# Output of a DFT surrogate for possibly hypothetical materials

With an ML model of the study of adsorption in HSE06 (starting from r²SCAN's structures), we obtain for a (0001) slab of CoPd7Bi2V6 intermetallic [P-3m1, No. 164] a CO adsorption energy (HSE06) of -0.59 eV.

With ML-RPBE, we obtain for a (110) slab of Ag3SiS4 [Pmn2_1, No. 31] a C adsorption energy (RPBE) of 3.77 eV.

Calculations on a (11-21) slab of actinium iron germanide (Ac3Fe4Ge2) [P-62m, No. 189] with an ML model of the study of adsorption in HSE06+D4 (starting from r²SCAN's structures) yield an energy of adsorption of nitrogen from D4-corrected HSE06 of -1.97 eV.

Calculations on a (11-2) slab of La3Y3Hf2Pt4W4 [C2, No. 5] with ML-r2SCAN yield a r2SCAN-calculated oxygen adsorption energy ΔE_O of -3.40 eV.

Calculations on a (110) slab of VNi5Pt6 intermetallic [Cmmm, No. 65] with ML-RPBE yield a ΔE_CO* (RPBE) of -1.44 eV.

With an ML model of the study of adsorption in HSE06+D4 (starting from r²SCAN's structures), we obtain for a (11-20) slab of silver mercury aluminum oxide (AgHg2AlO4) [R3, No. 146] an energy of adsorption of hydrogen from D4-corrected HSE06 of -1.14 eV.

Calculations on a (101) slab of copper zirconium oxide (Cu2ZrO3) [P2_1/c, No. 14] with ML-RPBE yield a ΔE_H2O* (RPBE) of -0.54 eV.

With ML-RPBE, we obtain for the (112) surface of Pd12InSn3 [P4/mmm] a H adsorption energy (RPBE) of -0.46 eV.

With ML-RPBE, we obtain for a (100) slab of BaPtZn intermetallic [P2_13, No. 198] a ΔE_CO* (RPBE) of -0.96 eV.

With ML-RPBE, we obtain for the (11-20) surface of SrIrF6 [R-3] a Cl adsorption energy (RPBE) of 0.15 eV.

With ML-RPBE, we obtain for the (112) surface of SrNd3Sc4Te9 [P21/m] a N adsorption energy (RPBE) of -0.49 eV.

With ML-RPBE, we obtain for a (100) slab of Ag6Au5In intermetallic [Immm, No. 71] a N adsorption energy (RPBE) of 2.25 eV.

With ML-RPBE, we obtain for a (0001) slab of strontium zirconium nitride (SrZr3N4) [R-3m, No. 166] a N adsorption energy (RPBE) of 0.86 eV.

With ML-BEEF-vdW, on RPBE's structures, we obtain for the (10-12) surface of FeNiGa [P63/mmc] a ΔE_ads of O* (DFT, BEEF-vdW) of -0.26 eV.

With an ML model of the study of adsorption in HSE06 (starting from r²SCAN's structures), we obtain for the (001) surface of Al2B [I4/mcm] a HSE06 adsorption energy of H of -0.41 eV.

Calculations on a (010) slab of neodymium scandium phosphide (Nd2Sc2P) [Cmce, No. 64] with ML-RPBE yield a N adsorption energy (RPBE) of -2.44 eV.

With ML-RPBE, we obtain for a (010) slab of copper tin arsenide (Cu4SnAs) [Cmcm, No. 63] a H adsorption energy (RPBE) of 0.08 eV.

With ML-RPBE, we obtain for the (001) surface of YbNi2Si2 [I4/mmm] a ΔE_OH* (RPBE) of -1.61 eV.

Calculations on a (110) slab of Pd2Ga intermetallic [I4/mmm, No. 139] with ML-r2SCAN yield a HCOO adsorption energy (r2SCAN) of -1.17 eV.

With an ML model of the study of adsorption in HSE06 (starting from r²SCAN's structures), we obtain for a (01-12) slab of titanium zirconium nitride (TiZr2N3) [P-3m1, No. 164] a HSE06 adsorption energy of H of -0.32 eV.

With ML-RPBE, we obtain for a (01-15) slab of hafnium carbide (Hf3C2) [R-3m, No. 166] a ΔE_CO* (RPBE) of -2.71 eV.

Calculations on the (221) surface of CaNbRhO5 [Pm-3] with ML-RPBE yield a N adsorption energy (RPBE) of 0.65 eV.

Calculations on a (10-1) slab of rubidium gallium antimonide (Rb6GaSb3) [P2_1/m, No. 11] with an ML model of the study of adsorption in HSE06+D4 (starting from r²SCAN's structures) yield an energy of adsorption of CO from the D4-corrected HSE06 hybrid functional of -0.35 eV.

With ML-RPBE, we obtain for the (0001) surface of Al2Mg17 [R-3m] a H adsorption energy (RPBE) of -0.01 eV.